| formula | symmetry | case | method | remark | result |
|---|---|---|---|---|---|
| NbAu<sub>4</sub>Zn<sub>3</sub> | P4/mmm, No. 123 | - | ML-DFT (r2SCAN) | - | ε″(633 nm) 14 |
| BaCa<sub>5</sub>O<sub>6</sub> | C2/m, No. 12 | (111) face, from the bulk band edges | ML-hybrid DFT (HSE06) | - | EA -0.1 eV |
| Ta<sub>2</sub>Nb<sub>2</sub>Al<sub>2</sub>Re<sub>2</sub>B<sub>5</sub> | P-3m1, No. 164 | - | ML-DFT (r2SCAN) | - | C<sub>abs</sub>/V of a small sphere in water (700–1350 nm) 5.0 μm²/μm³ |
| KNd<sub>2</sub>Sn<sub>3</sub>Br<sub>8</sub>Cl<sub>5</sub> | P1, No. 1 | - | ML-DFT (r2SCAN) | 4f levels left out | r2SCAN-calculated gap in the absence of spin-orbit effects 3.0 eV |